Predictions of a model fitted to DFT for possibly hypothetical materials (not simulated directly):

[ML-r2SCAN meta-GGA] Pa-Cd compound PaCd (Pm-3m, no. 221): resistivity at 300 K = 27.2 μΩ cm
[ML-r2SCAN and r2SCAN+rVV10] MoO2Cl2 (I-43m, no. 217): static permittivity = 5.12